Machine-learning estimates, not calculations

{"formula": "calcium fluoride", "sg": "Fm-3m, #225", "case": "tellurium–carbon complex (Te(F)–C(i))", "xc": "ML-HSE06 hybrid DFT", "binding energy (positive if they attract) (Te_F(+2) + C_i(+4) → Te_F–C_i(+6)) [eV]": -1.1}
{"formula": "wurtzite zinc(II) oxide", "sg": "P6_3mc, #186", "case": "calcium–titanium complex (Ca(Zn)–Ti(Zn))", "xc": "ML-HSE06 hybrid DFT", "remark": "shallow levels aren't counted", "transition level above valence band (+2/+1) [eV]": 2.35}
{"formula": "sapphire (aluminum oxide)", "case": "lutetium–scandium complex (Lu(Al)–Sc(Al))", "xc": "estimated HSE06 hybrid DFT", "binding energy (positive if they attract) (Lu_Al(+1) + Sc_Al(+1) → Lu_Al–Sc_Al(+2)) [eV]": 0.03}
{"formula": "alpha-quartz silicon dioxide", "sg": "P3_221, #154", "case": "iron–sodium complex (Fe(Si)–Na(i))", "xc": "estimated HSE06 hybrid DFT", "remark": "shallow levels aren't counted", "transition level above valence band (+1/0) [eV]": 1.16}